Within ML-DFT-r2SCAN, Sc2Mn5 (space group P1) is found to have an estimated band gap of 0.00 eV. Zn3Pt3V2 (space group Pmmm, no. 47) was studied in ML-DFT-r2SCAN, where its estimated band gap equals 0.00 eV. Within ML-DFT-r2SCAN, BiInCa2O5 (space group C2/c, no. 15) is found to have an estimated band gap of 2.30 eV. Within ML-DFT-r2SCAN, YFe2N3 (space group P3m1) is found to have an estimated band gap of 0.45 eV. Sn7Y2C5N4F2 (space group Cmc2_1, no. 36) was studied in ML-DFT-r2SCAN, where its estimated band gap equals 0.56 eV. HfMgK2Te4 (space group P2/m, no. 10) was studied in ML-r2SCAN+rVV10, where its estimated band gap equals 0.51 eV. Within ML-r2SCAN+U, Mo15Sr16TeO48 (space group P-1, no. 2) is found to have an estimated band gap of 0.91 eV. W2Ir3Ni5Cr5 (space group Imm2, no. 44) was studied in ML-DFT-r2SCAN, where its estimated band gap equals 0.00 eV. FeZnBeSrO6 (space group P6_3/m, no. 176) was studied in ML-DFT-r2SCAN, where its estimated band gap equals 0.09 eV. Within ML-DFT-r2SCAN, W4Mo8Ni3N9 (space group I4/mmm, no. 139) is found to have an estimated band gap of 0.00 eV. Pd3Hg (space group Cmmm) was studied in ML-DFT-r2SCAN, where its estimated band gap equals 0.00 eV. Within ML-DFT-r2SCAN, Ba2Fe10Ru3 (space group Pmm2) is found to have an estimated band gap of 0.00 eV.